Properties predicted by machine learning for known or invented materials:

At the ML-r²SCAN + SOC level, cubic In2Mg3Gd4O12 (#227) shows a valence spin splitting coefficient α of 0.000 eV Å.

At the ML-r²SCAN + SOC level, triclinic OsGe10N2H10Cl4 (#2) shows a valence spin splitting coefficient α of 0.000 eV Å.

According to ML-r²SCAN + SOC, monoclinic ScPS4 (#14) has a valence spin splitting coefficient α of 0.000 eV Å.

At the ML-r²SCAN + SOC level, monoclinic GaAg3S3 (#14) shows a valence spin splitting coefficient α of 0.000 eV Å.

At the ML-r²SCAN + SOC level, tetragonal W2PbSrO8 (#82) shows a valence spin splitting coefficient α of 0.133 eV Å.

At the ML-r²SCAN + SOC level, Cd2GeO4 (Fddd) shows a valence spin splitting coefficient α of 0.000 eV Å.

According to ML-r²SCAN + SOC, monoclinic ZrPb2F8 (#4) has a valence spin splitting coefficient α of 0.090 eV Å.

At the ML-r²SCAN + SOC level, monoclinic RbH2PO3Se (#8) shows a valence spin splitting coefficient α of 0.173 eV Å.